Approximate values from a learned model for known or invented materials (not simulated directly)

Crystal & Space group & Functional & Mean electron mass [electron masses] \\
\hline
CdMoF6 & P-1 & ML-r²SCAN+U & 16.8 \\